Estimated by a model fitted to DFT

cubic TiPtGe(110) on top of tetragonal ThOSe(001) by estimated r2SCAN+rVV10 => work of separation 1.09 J/m²
Im-3m K(100) on F-43m GaP(110) by estimated r2SCAN+rVV10 (remark: this method failed a lab check: work of separation) => work of separation 0.84 J/m²
rutile-type CoF2(101) on top of high-temperature BaSiO3(001) by estimated r2SCAN+rVV10 => work of separation 1.08 J/m²
CrB-type NiB(110) on top of orthorhombic NiSi(011) by estimated r2SCAN+rVV10 => work of separation 3 J/m²
hexagonal SrAg5(0001) on top of tetragonal BaHfN2(001) by estimated r2SCAN+rVV10 (remark: this method failed a lab check: work of separation) => work of separation 0.78 J/m²
hexagonal Ho(0001) on top of hexagonal WS2(0001) by estimated r2SCAN+rVV10 (remark: this method failed a lab check: work of separation) => work of separation 1.51 J/m²
bct In(101) on top of trigonal Pr2O3(0001) by estimated r2SCAN+rVV10 (remark: this method failed a lab check: work of separation) => work of separation 0.75 J/m²
cubic LaMg2(110) on top of TiO2(110) (P42/mnm) by estimated r2SCAN+rVV10 (remark: this method failed a lab check: work of separation) => work of separation 2.33 J/m²
face-centered cubic Au(110) on top of tetragonal Sn(110) by estimated r2SCAN+rVV10 => work of separation 2.07 J/m²
B2 TmTl(110) on top of orthorhombic SiSe2(110) by estimated r2SCAN+rVV10 (remark: this method failed a lab check: work of separation) => work of separation 1.01 J/m²
body-centered cubic Nb(110) on top of tetragonal BaTe3(100) by estimated r2SCAN+rVV10 (remark: this method failed a lab check: work of separation) => work of separation 2.76 J/m²
orthorhombic ZrSi(001) on top of hexagonal TaS2(0001) by estimated r2SCAN+rVV10 => work of separation 1.62 J/m²